# Properties predicted by machine learning for known or invented materials

[ML-r²SCAN] GaP (110) contacted by ZrSi: interfacial energy σ = 0.5 J/m^2